Surrogate-model predictions

## CuAu-I ordered InGaAs2 (space group P-4m2), complex of manganese replacing a gallium atom and yttrium substituting for indium, an ordered alloy
estimated HSE06 results
binding energy (positive if they attract) (between neutral defects): 0.05 eV

## monoclinic ZrO2 (space group P21/c), nearest-neighbor pair of Mo at a Zr site and B replacing a Zr atom
ML-predicted HSE06 results
binding energy (positive if they attract) (between neutral defects): 2.77 eV